Machine-learning estimates, not calculations

1. Im-3m Ta(100) on Cmcm Pd3S(111): ML-estimated r2SCAN+rVV10 ideal work of separation 5.16 J m⁻²
2. Pm-3m HoTl(111) on P312 SrGeTeO6(0001): ML-estimated r2SCAN+rVV10 (remark: this method failed a lab check: work of separation) ideal work of separation 2.51 J m⁻²